Surrogate-model predictions

## Fdd2 Y3Ge5(011) on P-4m2 AlGaAs2(001) [zincblende (100)]
estimated r²SCAN+rVV10 results
remark: this method failed a lab check: work of separation
work of separation: 1.43 J m⁻²

## titanium carbide (100)/SrMg(111) junction
estimated r²SCAN+rVV10 results
work of separation: 1.57 J m⁻²

## strontium(111)/niobium nitride (110) stack
estimated r²SCAN+rVV10 results
remark: this method has passed no lab check, and failed one on pairs that react
work of separation: 2.41 J m⁻²

## Fm-3m Pt(110) on P63/mmc Ho(0001)
estimated r²SCAN+rVV10 results
work of separation: 5.65 J m⁻²

## Pt2Ge3(001)/Cu2HgSiSe4(010) junction
estimated r²SCAN+rVV10 results
remark: this method failed a lab check: work of separation
work of separation: 0.84 J m⁻²

## LaRu2(110)/indium monotelluride (110) junction
estimated r²SCAN+rVV10 results
work of separation: 2.21 J m⁻²

## hafnium dihydride (101)/tantalum arsenide (001) junction
estimated r²SCAN+rVV10 results
work of separation: 3.41 J m⁻²

## potassium(110)/V-ended vanadium aluminum carbide (0001) stack
estimated r²SCAN+rVV10 results
remark: this method has passed no lab check, and failed one on pairs that react
work of separation: 1.04 J m⁻²